Estimates, from a fitted model

# ML-estimated band gap [electron volts]
K2Be2Cu2SnO6 = 2.51
Ca0.6Ba0.4Nb2O6 (Pbam, no. 55) = 3.49
Rb4Sm3Sn2GaS12 = 2.59
Fe2BAs3O12 = 3.07
Rb3NdF6 (Fm-3m, no. 225) = 9.14
MgTl6Sn2S14 = 1.77
Sr2.7Ba0.3SeTe2 = 3.27
Fe2Si0.25Ge0.75O4 = 2.67
Li2SiTeO6 (R3, no. 146) = 5.12
Be4W0.2Te0.8O7 = 4.13
Sn0.4Ca0.6S = 1.91
SrZn2P1.94As0.06 = 1.63
CsNa2P3Se6 (P21/c, no. 14) = 2.11
Cu1.92Zn0.98Ti0.0018Ge0.1782Si0.85O4 = 2.48
In1.97Cd0.03O3 = 3.41
LaBS2O = 3.35
BaTb0.02Y0.98FeCuO4.95 = 1.58
LiMgBi0.5As0.5 = 0.59
Al4InAg3Te9 = 1.70
SrFe2Se3 = 0.32
Al0.02In0.98As = 0.44
PtGaS = 1.15
Cd3Ga2Ge6O18 = 4.36
InHg4As2.57Br3.43 = 1.74